% CsSrCl₃: ML-estimated elastic constant C11 = 47.6 GPa